Estimates for ideal, clean interfaces

crystal	method	remark	work of separation [J m⁻²]
gold(111)–wurtzite-type beryllium oxide (10−10) interface	ML-r²SCAN+rVV10	this method failed a lab check: a work of adhesion's change between two substrates	0.58
orthorhombic platinum monogermanide (101) on top of monoclinic lanthanum disilicate (001)	ML-r²SCAN+rVV10	this method failed a lab check: work of separation	1.09
lithium(110)–andalusite-type Al2SiO5(001) interface	ML-r²SCAN+rVV10	this method failed a lab check: a work of adhesion's change between two substrates	1.58
hexagonal Hf5Al3N(10-10) on top of C49 zirconium disilicide (021)	ML-r²SCAN+rVV10	-	3.08
hexagonal lanthanum(0001) on top of rhombohedral ferric oxide (0001)	ML-r²SCAN+rVV10	this method failed a lab check: work of separation	3.06
cubic iridium(111) on top of cubic ruthenium aluminide (100)	ML-r²SCAN+rVV10	-	5.34
C15 LuIr2(110) on top of cubic cobalt monosilicide (100)	ML-r²SCAN+rVV10	-	4.35
β′-NbRu(111) on top of cubic titanium carbide (100)	ML-r²SCAN+rVV10	-	3.5
hexagonal nickel antimonide (10-10) on top of orthorhombic Hf3AlN(001)	ML-r²SCAN+rVV10	-	2.07
titanium disilicide (010) (Fddd) on top of tetragonal Ta4N5(100)	ML-r²SCAN+rVV10	-	2.69
P41212 TeO2(110) on R-3m TlErS2(0001)	ML-r²SCAN+rVV10	-	0.44
η′-Cu6Sn5(100) on top of cubic nickel monoaluminide (110)	ML-r²SCAN+rVV10	-	2.1
I41/amd Sn(110) on Pm-3m Ni3Ge(111)	ML-r²SCAN+rVV10	-	2.52
C2/c ZnSiO3(110) on I-42d CuInS2(101)	ML-r²SCAN+rVV10	-	0.9
tetragonal yttrium disilicide (103) on top of orthorhombic K2PtS2(011)	ML-r²SCAN+rVV10	this method failed a lab check: work of separation	0.4
I4/mcm CuAl2(101) on I-42d AgInTe2(110)	ML-r²SCAN+rVV10	this method failed a lab check: work of separation	1.02
copper(111)–rutile-type magnesium fluoride (101) interface	ML-r²SCAN+rVV10	this method failed a lab check: a work of adhesion's change between two substrates	0.48
rock-salt potassium hydride (100) on top of cubic SrN2O6(100)	ML-r²SCAN+rVV10	-	0.29
tetragonal Nb4O5(101) on top of orthorhombic Y3Ge4(001)	ML-r²SCAN+rVV10	-	2.41
rhombohedral RbTmO2(0001) on top of rhombohedral thorium(IV) nitride (0001)	ML-r²SCAN+rVV10	-	0.32
cubic ruthenium aluminide (111) on top of tetragonal germanium dioxide (100)	ML-r²SCAN+rVV10	this method failed a lab check: work of separation	1.99
fcc thorium(111) on top of cubic cobalt aluminide (110)	ML-r²SCAN+rVV10	-	3.26
Fddd Ag2SO4(001) on R-3 CaSnF6(01-12)	ML-r²SCAN+rVV10	-	0.68
rhombohedral PdCoO2(0001) on top of rhombohedral Ca2PI(0001)	ML-r²SCAN+rVV10	this method failed a lab check: work of separation	0.91